Surrogate-model predictions

At the ML-HSE06 level, a single B atom replacing Hf in the first coordination shell of Fe occupying one Hf site in HfO2 in Pca21 shows a binding energy (positive if they attract) (B_Hf(-3) + Fe_Hf(-2) → B_Hf–Fe_Hf(-5)) of -0.43 eV.
At the surrogate HSE06 level, Be on Zn's site next to Nb on Zn's site in sphalerite (ZnS) shows a Fermi-level-dependent binding energy at the conduction band's bottom of 0.11 eV.